Approximate values: calculated results with some random noise added.

With approximate HSE06, the complex binding energy for neutral pair from neutral constituents (energy cost of separating the pair) for a pair made of a sulfur-for-arsenic substitution and a gallium monovacancy (S_As–V_Ga) in GaAs (remark: v_Ga can rearrange into a lower defect) is 2.4 eV.
The migration barrier in the (0 0 1) plane obtained with approximate r2SCAN for interstitial aluminum (Al_i) diffusion in bulk 2H-WS2 (P6_3/mmc, singly positive) (remark: r2SCAN's barrier changed by -0.12 eV from the smaller supercell to the larger, so it may not be converged in the cell's size) is about 0.78 eV.
In this work, the ΔE_seg (bulk Ge → interface) for Na as an interstitial at the interface of GaAs on Ge(110) (1.46×10¹⁴ per cm²) at the approximate r2SCAN level is -0.1 eV.
Checked the approximate r2SCAN transition level ε(0/2−) measured from the VBM for a pair made of a beryllium-for-gallium substitution and an arsenic monovacancy (Be_Ga–V_As) in GaAs (remark: the host may rearrange around Be_Ga–v_As(-2)) and got 0.81 eV.
Note on a pair made of an arsenic-for-silicon substitution and a zirconium-for-silicon substitution (As_Si–Zr_Si) in alpha-quartz SiO2: complex binding energy for Fermi energy at the valence band edge (energy cost of separating the pair) with approximate HSE06 is -0.1 eV.
With approximate HSE06, the ΔE_seg (bulk Si → interface) for substitutional N on Ge or Si sites at the Si/Si0.75Ge0.25(001) heterointerface (1.66×10¹⁴ per cm²) (remark: another sort of site lies lower; the alloy is an ordered stand-in; a nearly equal site gives another shift) is about -0.15 eV.
